Surrogate-model predictions

Calculations on cubic YAg (110) covered by cubic SrTl (110) with ML-predicted r2SCAN+rVV10 yield a separation work of 1.5 J m⁻².

Calculations on cubic Pd (100) covered by hexagonal TaGe2 (10-10) with ML-predicted r2SCAN+rVV10 yield a separation work of 4.1 J m⁻².